PbTixGe1−xO3 (x = 0.25)–PbTiO3 heterointerface, (001) orientation, at the in-plane lattice constant of La0.5Bi0.5AlO3
functional: an ML model of a dielectric-dependent hybrid with spin–orbit coupling
remark: this method failed a lab check
hole barrier from the first layer into the second: -0.29 eV

Ba0.5Pb0.5Zr0.5Ge0.5O3–NaNbO3 heterointerface, (001) orientation, at the in-plane lattice constant of BiAlO3
functional: an ML model of a dielectric-dependent hybrid with spin–orbit coupling
remark: this method failed a lab check
hole barrier from the first layer into the second: 0.89 eV

YxBi1−xGaO3 (x = 0.5)–CaSnO3 heterointerface, (001) orientation, at the in-plane lattice constant of Ba0.5Sr0.5HfO3
functional: an ML model of a dielectric-dependent hybrid with spin–orbit coupling
remark: this method failed a lab check
hole barrier from the first layer into the second: 1.44 eV

β-Al0.75In0.5Ga0.75O3/β-Al1.5In0.25Ga0.25O3 on β-Al0.5Ga1.5O3(001)
functional: an ML model of a dielectric-dependent hybrid with spin–orbit coupling
remark: this method failed a lab check
hole barrier from the first layer into the second: 0.46 eV

NaTa0.75Nb0.25O3/KNbO3 on PbZr0.5Sn0.5O3(001)
functional: an ML model of a dielectric-dependent hybrid with spin–orbit coupling
remark: this method failed a lab check
hole barrier from the first layer into the second: -0.10 eV

LaScO3/K0.5Ag0.5Ta0.5Sb0.5O3 on KTaO3(001)
functional: an ML model of a dielectric-dependent hybrid with spin–orbit coupling
remark: this method failed a lab check
hole barrier from the first layer into the second: 0.09 eV

SrSnO3–BaGeO3 heterointerface, (001) orientation, at the in-plane lattice constant of BaSnO3
functional: an ML model of a dielectric-dependent hybrid with spin–orbit coupling
remark: this method failed a lab check
hole barrier from the first layer into the second: -0.75 eV

SrSn0.25Ti0.75O3/Ba0.5Sr0.5Hf0.5Ge0.5O3 on Ba0.5Ca0.5Sn0.75Ti0.25O3(001)
functional: an ML model of a dielectric-dependent hybrid with spin–orbit coupling
remark: this method failed a lab check
hole barrier from the first layer into the second: 0.39 eV